Formula; Space group; Theory; E_vac − EF [eV]
(001) CaAg4P2 surface; P21212; ML-r2SCAN meta-GGA; 3.97
(101) W2Ni2C3 surface; C2/m; ML-r2SCAN meta-GGA; 4.65